Calculated results with some random noise added

| Formula | Space group | System | Theory | Remark | Result |
|---|---|---|---|---|---|
| anatase titanium dioxide | - | W diffusing interstitially, q = +4 | approximate r2SCAN meta-GGA | - | migration barrier in all three dimensions 2.36 eV |
| MgO (magnesium oxide) | - | N diffusing interstitially, q = -1 | approximate HSE06 hybrid DFT | - | migration barrier in all three dimensions 1.42 eV |
| GaN (gallium nitride) | - | (V_N + Si_Ga) complex | approximate HSE06 hybrid DFT | - | (+/0) charge transition level above the VBM 2.88 eV |
| sapphire (aluminum oxide) | - | (La_Al + Hf_Al) complex | approximate HSE06 hybrid DFT | Hf_Al–La_Al(+3) may not be converged | E_bind for Hf_Al⁺ + La_Al²⁺ → (Hf_Al-La_Al)³⁺ (positive means attraction) -0.19 eV |
| hexagonal La2O3 | P-3m1 | N on O's site next to Zr on La's site | approximate HSE06 hybrid DFT | a level of Zr_La(0) may be missing | E_bind for neutral pair from neutral constituents (positive means attraction) 2.77 eV |
| 4H-silicon carbide | - | (Al_Si + Al_Si) complex | approximate HSE06 hybrid DFT | - | (-/2-) charge transition level above the VBM 0.32 eV |
| monoclinic InGaZnO₄ (IGZO) | P2/m | (Zn_Ga + Li_Zn) complex, chemically ordered alloy | approximate HSE06 hybrid DFT | - | E_bind for neutral pair from neutral constituents (positive means attraction) 0.12 eV |
| HfZrO4 | Pc | Sr on Hf's site next to a vacancy of O, an ordered alloy | approximate HSE06 hybrid DFT | - | E_bind for Sr_Hf²⁻ + V_O²⁺ → (Sr_Hf-V_O)⁰ (positive means attraction) 1.91 eV |
| Ge (germanium) | - | (V_Ge + Sb_Ge) complex | approximate HSE06 hybrid DFT | - | E_bind for p-type limit, EF = Ev (positive means attraction) 0.97 eV |
| tungstenite (tungsten disulfide) | P6₃/mmc | (Ta_W + C_S) complex | approximate HSE06 hybrid DFT | - | (-/2-) charge transition level above the VBM 1.09 eV |
| monoclinic gallium(III) oxide | - | (Li_Ga + Cl_O) complex | approximate HSE06 hybrid DFT | - | E_bind for Cl_O⁺ + Li_Ga⁰ → (Cl_O-Li_Ga)⁺ (positive means attraction) 1.17 eV |
| AlN (aluminum nitride) | - | (Y_Al + Li_Al) complex | approximate HSE06 hybrid DFT | the host may rearrange around Li_Al–Y_Al(+2) | E_bind for p-type limit, EF = Ev (positive means attraction) 0.91 eV |
| rhombohedral LAO | - | Br diffusing interstitially, q = +1 | approximate r2SCAN meta-GGA | - | migration barrier in all three dimensions 1.82 eV |
| o-hafnia | Pca2₁ | (Hᵢ + F_O) complex | approximate HSE06 hybrid DFT | - | E_bind for F_O⁺ + Hᵢ⁻ → (F_O-Hᵢ)⁰ (positive means attraction) 0.44 eV |
| zircon-type hafnium silicate | - | Al diffusing interstitially, q = +3 | approximate r2SCAN meta-GGA | - | E_mig along [0 0 1] 0.82 eV |
| Ir (iridium) | - | diffusion of Ir-site Pt via Ir vacancies | approximate r2SCAN meta-GGA | - | migration barrier in all three dimensions 2.2 eV |
| cuprite copper(I) oxide | - | Ar diffusing interstitially, q = 0 | approximate r2SCAN meta-GGA | - | migration barrier in all three dimensions 0.04 eV |
| zinc-blende GaP | F-43m | vacancy of Ga next to interstitial H | approximate HSE06 hybrid DFT | v_Ga can rearrange into a lower defect | E_bind for EF = Ev + Eg/2 (positive means attraction) 2.78 eV |
| tetragonal STO | - | (Nb_Ti + F_O) complex | approximate HSE06 hybrid DFT | sensitive to the host's soft mode; the perfect host can distort, which the reference lacks | E_bind for F_O⁺ + Nb_Ti⁺ → (F_O-Nb_Ti)²⁺ (positive means attraction) -0.08 eV |
| bixbyite yttria | - | Fe diffusing interstitially, q = +3, unpaired electrons: 5 | approximate r2SCAN meta-GGA | - | migration barrier in all three dimensions 1.78 eV |
| diamond cubic Si | Fd-3m | Bi on Si's site next to P on Si's site | approximate HSE06 hybrid DFT | - | E_bind for neutral pair from neutral constituents (positive means attraction) 0.66 eV |
| GaAs (gallium arsenide) | - | Zr diffusing interstitially, q = +2, unpaired electrons: 2 | approximate HSE06 hybrid DFT | The search reached its limit of time before it had tried every likely hop, so a lower path is likelier than usual; If the spin changes on the way, to 0 unpaired electrons, the barrier in r2SCAN could be as low as 1.20 eV; If the spin changes on the way, to 0 unpaired electrons, the barrier in HSE06 could be as low as 1.32 eV | migration barrier in all three dimensions 1.58 eV |
| alpha-quartz silica | - | (Kᵢ + Ga_Si) complex | approximate HSE06 hybrid DFT | the host may rearrange around Ga_Si–K_i(-2); some electrons of Ga_Si–K_i(-2) may be the host's own | (0/2-) charge transition level above the VBM 6.73 eV |
| cubic Sc2O3 | Ia-3 | Sc vacancy | approximate HSE06 hybrid DFT | the host may rearrange around v_Sc(+2); the host may rearrange around v_Sc(+1); a lower state of v_Sc(+2) may be missing | (2+/+) charge transition level below the CBM 5.21 eV |
| β-silicon nitride | - | (C_Si + Al_Si) complex | approximate HSE06 hybrid DFT | the host may rearrange around Al_Si–C_Si(+1) | (+/0) charge transition level above the VBM -0.04 eV |
| diamond (carbon) | - | (Sn_C + Sn_C) complex | approximate HSE06 hybrid DFT | Sn_C–Sn_C(0) may not be converged | E_bind for Sn_C⁰ + Sn_C⁰ → (Sn_C-Sn_C)⁰ (positive means attraction) -4.33 eV |
| CuAu-I ordered In₀.₅Ga₀.₅As | P-4m2 | V_In, chemically ordered alloy | approximate HSE06 hybrid DFT | v_In can rearrange into a lower defect | (-/2-) charge transition level above the VBM 0.73 eV |
| h-BN | P63/mmc | C on B's site next to a vacancy of B | approximate HSE06 hybrid DFT | v_B can rearrange into a lower defect | E_bind for C_B⁺ + V_B⁻ → (C_B-V_B)⁰ (positive means attraction) 1.41 eV |
| bixbyite indium(III) oxide | - | diffusion of O-site F via O vacancies, q = +1 | approximate r2SCAN meta-GGA | r2SCAN's barrier changed by -0.48 eV from the smaller supercell to the larger, so it may not be converged in the cell's size; The final single points moved r2SCAN's barrier by +0.17 eV, so it depends on the k-points, or on which electronic state a run finds; At the lowest form or the saddle a carrier is only weakly bound, and spreads over much of the supercell | migration barrier in all three dimensions 1.44 eV |
| GaSb (gallium antimonide) | - | (Be_Ga + Be_Ga) complex | approximate HSE06 hybrid DFT | - | E_bind for p-type limit, EF = Ev (positive means attraction) -0.31 eV |
| wurtzite BeO | P63mc | B on Be's site next to a vacancy of Be | approximate HSE06 hybrid DFT | - | (0/-) charge transition level above the VBM 2.09 eV |
| m-zirconium dioxide | - | (Hf_Zr + Al_Zr) complex | approximate HSE06 hybrid DFT | - | E_bind for Al_Zr⁻ + Hf_Zr⁰ → (Al_Zr-Hf_Zr)⁻ (positive means attraction) 0.11 eV |